the Si₀.₇₁₈₇₅Ge₀.₁₅₆₂₅Sn₀.₁₂₅/In₀.₃₁₂₅Ga₀.₆₈₇₅As₀.₇₅P₀.₂₅ interface grown on Si₀.₅Ge₀.₅(001) was studied in ML-HSE06+SOC (remark: this method failed a lab check), where its hole barrier from the first layer into the second equals 0.1 eV.
Within ML-HSE06+SOC, In0.5625Al0.4375As0.75Sb0.25/Al0.0625Ga0.9375As0.125Sb0.875 on GaSb(001) (remark: this method failed a lab check) is found to have a hole barrier from the first layer into the second of -0.5 eV.
Within ML-HSE06+SOC, the In₀.₄₃₇₅Al₀.₅₆₂₅As₀.₇₅Sb₀.₂₅/In₀.₂₅Al₀.₇₅As₀.₆₂₅P₀.₃₇₅ interface grown on InP(001) (remark: this method failed a lab check) is found to have a hole barrier from the first layer into the second of 0.5 eV.
the GaAs/In₀.₀₆₂₅Ga₀.₉₃₇₅As₀.₂₅Sb₀.₇₅ interface grown on In₀.₃₇₅Al₀.₆₂₅As(001) was studied in ML-HSE06+SOC (remark: this method failed a lab check), where its hole barrier from the first layer into the second equals -0.6 eV.
the In₀.₆₈₇₅Ga₀.₃₁₂₅As₀.₃₁₂₅P₀.₆₈₇₅/InₓGa₁₋ₓAs (x = 0.25) interface grown on InP(110) was studied in ML-HSE06+SOC (remark: this method failed a lab check), where its hole barrier from the first layer into the second equals -0.3 eV.
Within ML-HSE06+SOC, the InSb/In₀.₇₅Al₀.₂₅As₀.₁₂₅Sb₀.₈₇₅ interface grown on In₀.₈₁₂₅Ga₀.₁₈₇₅As(001) (remark: this method failed a lab check) is found to have a hole barrier from the first layer into the second of 0.3 eV.
the AlSb/AlₓGa₁₋ₓSb (x = 0.875) interface grown on InP(001) was studied in ML-HSE06+SOC (remark: this method failed a lab check), where its hole barrier from the first layer into the second equals -0.1 eV.
Within ML-HSE06+SOC, the In₀.₃₁₂₅Ga₀.₆₈₇₅As₀.₄₃₇₅P₀.₅₆₂₅/Si₁₋ₓGeₓ (x = 0.25) interface grown on Si(001) (remark: this method failed a lab check) is found to have a hole barrier from the first layer into the second of 0.1 eV.
Within ML-HSE06+SOC, the In₀.₃₁₂₅Al₀.₄₃₇₅Ga₀.₂₅P/InₓGa₁₋ₓAs (x = 0.1875) interface grown on GaAs(001) (remark: this method failed a lab check) is found to have a hole barrier from the first layer into the second of -0.7 eV.
Within ML-HSE06+SOC, the InₓGa₁₋ₓN (x = 0.125)/AlₓGa₁₋ₓN (x = 0.75) interface grown on Al₀.₅Ga₀.₅N(10−10) (remark: this method failed a lab check) is found to have a hole barrier from the first layer into the second of 0.8 eV.
the GaAs₁₋ₓPₓ (x = 0.1875)/AlAs₁₋ₓPₓ (x = 0.125) interface grown on GaAs(001) was studied in ML-HSE06+SOC (remark: this method failed a lab check), where its hole barrier from the first layer into the second equals 0.6 eV.
Within ML-HSE06+SOC, the CdSe/Si₁₋ₓGeₓ (x = 0.125) interface grown on GaAs(110) (remark: this method failed a lab check) is found to have a hole barrier from the first layer into the second of -0.5 eV.
the InₓAl₁₋ₓN (x = 0.125)/GaN interface grown on Al₀.₇₅Ga₀.₂₅N(0001) was studied in ML-HSE06+SOC (remark: this method failed a lab check), where its hole barrier from the first layer into the second equals -0.5 eV.
Within ML-HSE06+SOC, the In₀.₇₅Ga₀.₂₅As₀.₇₅P₀.₂₅/ZnS₁₋ₓTeₓ (x = 0.25) interface grown on InP(001) (remark: this method failed a lab check) is found to have a hole barrier from the first layer into the second of 0.4 eV.
InAs0.75P0.25/In0.0625Al0.6875Ga0.25As0.5625Sb0.4375 on Al0.0625Ga0.9375Sb(001) was studied in ML-HSE06+SOC (remark: this method failed a lab check), where its hole barrier from the first layer into the second equals -0.2 eV.
GaP/Al0.625Ga0.375As0.9375Sb0.0625 on AlSb(001) was studied in ML-HSE06+SOC (remark: this method failed a lab check), where its hole barrier from the first layer into the second equals 0.1 eV.
In0.6875Ga0.3125As0.1875Sb0.8125/In0.4375Al0.5625As0.875Sb0.125 on AlSb(001) was studied in ML-HSE06+SOC (remark: this method failed a lab check), where its hole barrier from the first layer into the second equals 0.6 eV.
Within ML-HSE06+SOC, GaAs0.6875Sb0.3125/In0.3125Al0.375Ga0.3125P on GaAs(001) (remark: this method failed a lab check) is found to have a hole barrier from the first layer into the second of 1.1 eV.
the AlₓGa₁₋ₓSb (x = 0.25)/InₓAl₁₋ₓSb (x = 0.1875) interface grown on GaSb(110) was studied in ML-HSE06+SOC (remark: this method failed a lab check), where its hole barrier from the first layer into the second equals 0.2 eV.
the In₀.₄₃₇₅Ga₀.₅₆₂₅As₀.₇₅P₀.₂₅/AlₓGa₁₋ₓSb (x = 0.6875) interface grown on InAs(110) was studied in ML-HSE06+SOC (remark: this method failed a lab check), where its hole barrier from the first layer into the second equals -0.3 eV.
In0.6875Ga0.3125As/Al0.6875Ga0.3125Sb on InP(001) was studied in ML-HSE06+SOC (remark: this method failed a lab check), where its hole barrier from the first layer into the second equals -0.5 eV.
Within ML-HSE06+SOC, the InₓAl₁₋ₓSb (x = 0.1875)/ZnₓMg₁₋ₓTe (x = 0.6875) interface grown on GaSb(001) (remark: this method failed a lab check) is found to have a hole barrier from the first layer into the second of 0.7 eV.
Within ML-HSE06+SOC, the Si₁₋ₓGeₓ (x = 0.875)/Ge interface grown on GaAs(001) (remark: this method failed a lab check) is found to have a hole barrier from the first layer into the second of -0.1 eV.
Within ML-HSE06+SOC, the In₀.₅₆₂₅Al₀.₂₅Ga₀.₁₈₇₅As/InₓGa₁₋ₓAs (x = 0.5) interface grown on GaSb(110) (remark: this method failed a lab check) is found to have a hole barrier from the first layer into the second of -0.1 eV.